Calculated results with some random noise added

compound	case	functional	transition level for +1/0 relative to the VBM [eV]
2H-AlN	substitutional Ca on the Al site directly beside the Mg-on-Al substitution	approximate HSE06	0.19